Surrogate-model predictions for possibly hypothetical materials (not first-principles results)

formula  space group  method  formation energy [eV/atom]
monoclinic Ca$_2$Ge$_3$Te$_4$S  P2$_1$, #4  ML-r2SCAN+rVV10  -0.8